TbCuB5O10 (P-1) / ML-r2SCAN / cell volume per atom 10.1 Å³/atom